{"formula": "amorphous silicon zirconium oxide (Zr/(Si+Zr) = 0.48)", "xc": "ML-r²SCAN", "remark": "a learned potential made the glass", "static dielectric constant": 10.1}